Machine-learning estimates, not calculations

At the ML-estimated r2SCAN+rVV10 level, hexagonal Ti₃Se₄(101̄0)/monoclinic HfS₃(001) (remark: this method failed a lab check: work of separation) shows an ideal work of separation of 1.54 J m-2.
According to ML-estimated r2SCAN+rVV10, orthorhombic YGe(111)/trigonal Hf₂N₂S(011̄1) (remark: this method failed a lab check: work of separation) has an ideal work of separation of 1.2 J m-2.
At the ML-estimated r2SCAN+rVV10 level, Ce(111) bonded to wolframite-type InTaO₄(010) (remark: this method failed a lab check: a work of adhesion's change between two substrates) shows an ideal work of separation of 2.56 J m-2.
At the ML-estimated r2SCAN+rVV10 level, cubic YSe(100)/tetragonal TiH₂(101) shows an ideal work of separation of 0.98 J m-2.
According to ML-estimated r2SCAN+rVV10, tetragonal TaO₂(110)/orthorhombic ZrPtGe(001) has an ideal work of separation of 2.03 J m-2.
At the ML-estimated r2SCAN+rVV10 level, P63/mmc PtSb(10-10) on Cmcm TlI(001) (remark: this method failed a lab check: work of separation) shows an ideal work of separation of 0.37 J m-2.
According to ML-estimated r2SCAN+rVV10, Ru(0001) on PbF2(110) (fluorite structure) (remark: this method failed a lab check: a work of adhesion's change between two substrates) has an ideal work of separation of 0.93 J m-2.
At the ML-estimated r2SCAN+rVV10 level, cubic Ti₃InN(100)/orthorhombic Sb₂Se₃(101) (remark: this method failed a lab check: work of separation) shows an ideal work of separation of 2.09 J m-2.
According to ML-estimated r2SCAN+rVV10, Pt(001) bonded to TaN(101̄0) (tungsten carbide type) (remark: this method has passed no lab check, and failed one on pairs that react) has an ideal work of separation of 2.51 J m-2.
According to ML-estimated r2SCAN+rVV10, Ce(001) bonded to rock salt-type KCl(001) (remark: this method failed a lab check: a work of adhesion's change between two substrates) has an ideal work of separation of 0.38 J m-2.
According to ML-estimated r2SCAN+rVV10, tetragonal Sn(110)/tetragonal CuBSe₂(101) (remark: this method failed a lab check: work of separation) has an ideal work of separation of 1.06 J m-2.
According to ML-estimated r2SCAN+rVV10, cubic SrHg(100)/tetragonal Nd₂O₂Te(103) (remark: this method failed a lab check: work of separation) has an ideal work of separation of 0.93 J m-2.